Machine-learning estimates, not calculations

Ti2AlN(0001) [P6_3/mmc] on top of Sr3As4(010) [Fdd2]; ML-r²SCAN+rVV10 (remark: this method failed a lab check: work of separation); ideal work of separation: 2.94 J m-2
Cmcm CaAg(001) on Pm-3n Mo3Ga(110); ML-r²SCAN+rVV10; ideal work of separation: 2.41 J m-2
RuSe2(100) [Pa-3] on top of LaInO3(100) [Pnma]; ML-r²SCAN+rVV10; ideal work of separation: 0.8 J m-2
YIr2(111) [Fd-3m] on top of TiIr3(100) [Pm-3m]; ML-r²SCAN+rVV10; ideal work of separation: 4.59 J m-2